Surrogate-model predictions

- 4H-SiC (space group P63mc), Pt on C's site next to Zn on Si's site: estimated HSE06 (remark: shallow levels aren't counted) transition level above valence band (+2/+1) 0.7 eV
- GaAs (gallium arsenide), pair made of a B dopant on a Ga site and Cl at an interstitial site (B_Ga–Cl_i): ML-estimated HSE06 binding energy (positive if they attract) (B_Ga(0) + Cl_i(+1) → B_Ga–Cl_i(+1)) 0.42 eV
- Al2O3 (space group C2/m), Ag migration by the interstitial mechanism, θ-phase, charge 0: surrogate HSE06 migration barrier 0.17 eV
- rhombohedral lanthanum aluminate (space group R-3c), pair made of a Cu dopant on a La site and a N dopant on an O site (Cu_La–N_O): estimated HSE06 (remark: shallow levels aren't counted) transition level above valence band (-2/-3) 2.42 eV
- antiferrodistortive strontium titanate, pair made of a Sc dopant on a Sr site and a Se dopant on an O site (Sc_Sr–Se_O): ML-HSE06 (remark: shallow levels aren't counted) transition level above valence band (+5/+3) 0.9 eV
- polar orthorhombic hafnium oxide, Pd_i diffusion, q=+2: surrogate HSE06 migration barrier 2.34 eV
- quartz (silica) (space group P3_221), pair made of a Zr dopant on a Si site and N at an interstitial site (Zr_Si–N_i): ML-predicted HSE06 binding energy (positive if they attract) (Fermi level at mid-gap) 0.54 eV
- zinc-blende SiGe (space group F-43m), B on Si's site next to Mg on Si's site, an ordered alloy: estimated HSE06 binding energy (positive if they attract) (B_Si(-1) + Mg_Si(0) → B_Si–Mg_Si(-1)) 0.19 eV